ML estimates:

[ML-r2SCAN with HSE06's shift] melt-quenched amorphous Ta21.2Zr4.5Hf4.2O70.2 (remark: a learned potential made the glass; this method failed a lab check): predicted optical band gap E_g from the Tauc plot = 4.73 eV
[ML-r2SCAN with HSE06's shift] melt-quenched amorphous AlSe (atomic ratio Al:Se = 54:46) (remark: a learned potential made the glass; this method failed a lab check): predicted optical band gap E_g from the Tauc plot = 2.38 eV
[ML-r2SCAN with HSE06's shift] melt-quenched amorphous Ti30.8Mg3.8O65.4 (remark: a learned potential made the glass; this method failed a lab check): predicted optical band gap E_g from the Tauc plot = 4.04 eV
[ML-r2SCAN with HSE06's shift] melt-quenched amorphous Zr18.5La12.4Mg2.9Si2.5O63.6 (remark: a learned potential made the glass; this method failed a lab check): predicted optical band gap E_g from the Tauc plot = 5.30 eV
[ML-r2SCAN with HSE06's shift] melt-quenched amorphous Hf29.2Y8.7O43.5N18.6 (remark: a learned potential made the glass; this method failed a lab check): predicted optical band gap E_g from the Tauc plot = 3.64 eV
[ML-r2SCAN with HSE06's shift] amorphous Al58B36Si6 oxide (remark: a learned potential made the glass; this method failed a lab check): predicted optical band gap E_g from the Tauc plot = 6.46 eV
[ML-r2SCAN with HSE06's shift] melt-quenched amorphous Pb25.2Ga19.8O55 (remark: a learned potential made the glass; this method failed a lab check): predicted optical band gap E_g from the Tauc plot = 2.96 eV
[ML-r2SCAN with HSE06's shift] melt-quenched amorphous Si24.5Al10.4Zr3.5O41.9N19.7 (remark: a learned potential made the glass; this method failed a lab check): predicted optical band gap E_g from the Tauc plot = 4.24 eV
[ML-r2SCAN with HSE06's shift] melt-quenched amorphous Si20.4Zn15.4Ti2.7O61.5 (remark: a learned potential made the glass; this method failed a lab check): predicted optical band gap E_g from the Tauc plot = 4.46 eV
[ML-r2SCAN with HSE06's shift] melt-quenched amorphous Al34.3Ti12.1O9.7N44 (remark: a learned potential made the glass; this method failed a lab check): predicted optical band gap E_g from the Tauc plot = 3.29 eV
[ML-r2SCAN with HSE06's shift] amorphous Sb22Si78 (remark: a learned potential made the glass; this method failed a lab check): predicted optical band gap E_g from the Tauc plot = 0.93 eV
[ML-r2SCAN with HSE06's shift] amorphous As9Sb6S49Se36 (remark: a learned potential made the glass; this method failed a lab check): predicted optical band gap E_g from the Tauc plot = 1.70 eV
[ML-r2SCAN with HSE06's shift] melt-quenched amorphous Si18.8Bi10.3Nb5.1O65.8 (remark: a learned potential made the glass; this method failed a lab check): predicted optical band gap E_g from the Tauc plot = 4.29 eV
[ML-r2SCAN with HSE06's shift] amorphous Al39B26Si18Y17 oxide (remark: a learned potential made the glass; this method failed a lab check): predicted optical band gap E_g from the Tauc plot = 6.48 eV
[ML-r2SCAN with HSE06's shift] amorphous Si54B37Zn9 oxide (remark: a learned potential made the glass; this method failed a lab check): predicted optical band gap E_g from the Tauc plot = 6.47 eV
[ML-r2SCAN with HSE06's shift] amorphous Al76Hf18Sr6 oxide (remark: a learned potential made the glass; this method failed a lab check): predicted optical band gap E_g from the Tauc plot = 5.89 eV
[ML-r2SCAN with HSE06's shift] amorphous Hf81Zr11La4Ta4 oxide (remark: a learned potential made the glass; this method failed a lab check): predicted optical band gap E_g from the Tauc plot = 5.25 eV
[ML-r2SCAN with HSE06's shift] melt-quenched amorphous GaSbSe (atomic ratio Ga:Sb:Se = 12:36:52) (remark: a learned potential made the glass; this method failed a lab check): predicted optical band gap E_g from the Tauc plot = 1.21 eV
[ML-r2SCAN with HSE06's shift] amorphous Zr48Hf29Fe23 oxynitride with 50% N (remark: a learned potential made the glass; this method failed a lab check): predicted optical band gap E_g from the Tauc plot = 2.99 eV
[ML-r2SCAN with HSE06's shift] melt-quenched amorphous Sc31.1Nb6.4O62.5 (remark: a learned potential made the glass; this method failed a lab check): predicted optical band gap E_g from the Tauc plot = 4.62 eV
[ML-r2SCAN with HSE06's shift] amorphous Hf81Pd15Al4 oxynitride with 43% N (remark: a learned potential made the glass; this method failed a lab check): predicted optical band gap E_g from the Tauc plot = 3.06 eV
[ML-r2SCAN with HSE06's shift] melt-quenched amorphous Al15Hf12.8Zr4.7Lu4O63.5 (remark: a learned potential made the glass; this method failed a lab check): predicted optical band gap E_g from the Tauc plot = 5.55 eV
[ML-r2SCAN with HSE06's shift] melt-quenched amorphous Zr16Hf9.8Al9.1O65.2 (remark: a learned potential made the glass; this method failed a lab check): predicted optical band gap E_g from the Tauc plot = 5.30 eV
[ML-r2SCAN with HSE06's shift] melt-quenched amorphous FeGeAsTe (atomic ratio Fe:Ge:As:Te = 13:37:13:37) (remark: a learned potential made the glass; this method failed a lab check): predicted optical band gap E_g from the Tauc plot = 0.65 eV
[ML-r2SCAN with HSE06's shift] melt-quenched amorphous Hf23.3Al5.8Ti5.1O65.7 (remark: a learned potential made the glass; this method failed a lab check): predicted optical band gap E_g from the Tauc plot = 4.32 eV
[ML-r2SCAN with HSE06's shift] amorphous Si65W35 oxide (remark: a learned potential made the glass; this method failed a lab check): predicted optical band gap E_g from the Tauc plot = 4.46 eV
[ML-r2SCAN with HSE06's shift] melt-quenched amorphous Zn16.7W9.4Ge7.2In2.9O63.8 (remark: a learned potential made the glass; this method failed a lab check): predicted optical band gap E_g from the Tauc plot = 4.05 eV
[ML-r2SCAN with HSE06's shift] melt-quenched amorphous Si32.7Ba1O66.3 (remark: a learned potential made the glass; this method failed a lab check): predicted optical band gap E_g from the Tauc plot = 7.51 eV
[ML-r2SCAN with HSE06's shift] melt-quenched amorphous Si31.5Hf5.6O40.3N22.6 (remark: a learned potential made the glass; this method failed a lab check): predicted optical band gap E_g from the Tauc plot = 4.46 eV
[ML-r2SCAN with HSE06's shift] melt-quenched amorphous Si19.9W9.3K1.9O68.8 (remark: a learned potential made the glass; this method failed a lab check): predicted optical band gap E_g from the Tauc plot = 4.49 eV
[ML-r2SCAN with HSE06's shift] amorphous Al84Hf16 oxynitride with 50% N (remark: a learned potential made the glass; this method failed a lab check): predicted optical band gap E_g from the Tauc plot = 4.10 eV
[ML-r2SCAN with HSE06's shift] melt-quenched amorphous W14.4Al12.2La4.7O68.7 (remark: a learned potential made the glass; this method failed a lab check): predicted optical band gap E_g from the Tauc plot = 4.39 eV